Task: estimate the ML-r2SCAN shifted to the HSE06 gap result for BaBiGaO4 (Cmcm).
Answer: refractive index at 589 nm 2.11

Q: What does ML-r2SCAN shifted to the HSE06 gap give for AcPO4 (C222_1)?
A: The refractive index at 589 nm is 1.72.

Task: estimate the ML-r2SCAN+rVV10 shifted to the HSE06 gap result for MnCS2N (P-1).
Answer: refractive index at 589 nm 2.76

Task: estimate the ML-r2SCAN+rVV10 shifted to the HSE06 gap result for KAs4O6At (P6/mmm).
Answer: refractive index at 589 nm 2.19

Task: estimate the ML-r2SCAN shifted to the HSE06 gap result for BaSrCaSe2O10 (P-1).
Answer: refractive index at 589 nm 1.73

Task: estimate the ML-r2SCAN+U shifted to the HSE06 gap result for V4GdCo3O12 (Cm).
Answer: refractive index at 589 nm 2.80

Task: estimate the ML-r2SCAN+rVV10 shifted to the HSE06 gap result for Mg5N2O2 (Fmmm).
Answer: refractive index at 589 nm 2.08

Q: What does ML-r2SCAN shifted to the HSE06 gap give for RbKCdH4 (Cmcm)?
A: The refractive index at 589 nm is 1.75.

Q: What does ML-r2SCAN shifted to the HSE06 gap give for Sn2IF3 (C222_1)?
A: The refractive index at 589 nm is 2.28.

Task: estimate the ML-r2SCAN+U shifted to the HSE06 gap result for TlFe3(SO3)2F6 (P-3m1).
Answer: refractive index at 589 nm 1.74

Task: estimate the ML-r2SCAN+U+rVV10 shifted to the HSE06 gap result for Ge2VBr8 (P-1).
Answer: refractive index at 589 nm 2.20

Q: What does ML-r2SCAN shifted to the HSE06 gap give for Ba5As2O9Br2 (P1)?
A: The refractive index at 589 nm is 1.80.